Rough figures, taken from calculations and perturbed at random

approximate HSE06 hybrid DFT gives the vacancy-C pair (VO–CN) in sinoite (Si2N2O) a (+/0) CTL below the CBM of 4.87 eV.
approximate HSE06 hybrid DFT predicts that the vacancy-Zr pair (VGa–ZrGa) in monoclinic Ga2O3 (remark: Zr_Ga–v_Ga can rearrange into a lower defect) has a (0/2-) CTL below the CBM of 3.04 eV.
approximate HSE06 hybrid DFT predicts that C on Si's site next to a vacancy of N in β-Si3N4 [P63/m] (remark: C_Si–v_N can rearrange into a lower defect) has a (3+/+) CTL below the CBM of 4.96 eV.
approximate HSE06 hybrid DFT gives the vacancy-Ag pair (VCd–AgCd) in zinc blende CdTe [F-43m] (remark: Ag_Cd–v_Cd(-3) is lower with its parts further apart; Ag_Cd–v_Cd can rearrange into a lower defect) a (2-/3-) CTL below the CBM of 0.47 eV.
approximate HSE06 hybrid DFT predicts that a N dopant on an O site (NO) in monoclinic HfO2 (remark: N_O(+5) may not be converged) has a (5+/4+) CTL below the CBM of 5.39 eV.